| Formula | Space group | Case | Method | Remark | Result |
|---|---|---|---|---|---|
| HfO2 | Pca21 | aluminum-on-hafnium substitution (Al_{Hf}), at the chemical potential limit most favorable to the defect | ML-r2SCAN with HSE06 band edges | further charges may be stable | defect formation enthalpy with the Fermi energy at midgap 0.87 eV |
| SrIn4Te5C9 | P-3m1 | - | ML-DFT-r2SCAN | - | plasma energy 2.58 eV |
| TbPdSb | F-43m | - | ML-DFT-HSE06 | - | optical permittivity ε_opt 14.7 |
| Rh(001) bonded to Mo2N(100) | - | - | ML-r2SCAN+rVV10 | this method failed a lab check | ideal work of separation 4.48 J/m^2 |